Ni7Fe22O40 [P2] | ML-r²SCAN+U (remark: without LO-TO splitting) | highest-frequency Γ mode without LO–TO splitting: 679 1/cm
Pt₄BeSi₁₀O₂₅ [#67] | ML-DFT-r2SCAN (remark: without LO-TO splitting) | highest-frequency Γ mode without LO–TO splitting: 1270 1/cm
CdGe₃TeS₃O₁₈ [#161] | ML-DFT-r2SCAN (remark: without LO-TO splitting) | highest-frequency Γ mode without LO–TO splitting: 1225 1/cm
CaTiV₂Ge₂O₁₂ [#2] | ML-DFT-r2SCAN (remark: without LO-TO splitting) | highest-frequency Γ mode without LO–TO splitting: 933 1/cm
ZrSn₂F₈ [#12] | ML-r²SCAN+rVV10 (remark: without LO-TO splitting) | highest-frequency Γ mode without LO–TO splitting: 574 1/cm
Ba₃W₂O₉ [#15] | ML-HSEsol (remark: without LO-TO splitting) | highest-frequency Γ mode without LO–TO splitting: 905 1/cm
thorium orthosilicate (ThSiO₄) [#88] | ML-DFT-HSE06 (remark: without LO-TO splitting) | highest-frequency Γ mode without LO–TO splitting: 909 1/cm
MoSi₂O₇ [#46] | ML-r²SCAN+U (remark: without LO-TO splitting) | highest-frequency Γ mode without LO–TO splitting: 1200 1/cm
Ba₃Mn₂PdO₉ [#164] | ML-r²SCAN+U (remark: without LO-TO splitting) | highest-frequency Γ mode without LO–TO splitting: 652 1/cm
neodymium tungstate (Nd₂W₃O₁₂) [#60] | ML-r²SCANh (remark: without LO-TO splitting) | highest-frequency Γ mode without LO–TO splitting: 1030 1/cm
K2CdCl2F2 [I4/mmm] | ML-r²SCAN+rVV10 (remark: without LO-TO splitting) | highest-frequency Γ mode without LO–TO splitting: 359 1/cm
Na₂MgMoO₄ [#14] | ML-PBEsol+U (remark: without LO-TO splitting) | highest-frequency Γ mode without LO–TO splitting: 688 1/cm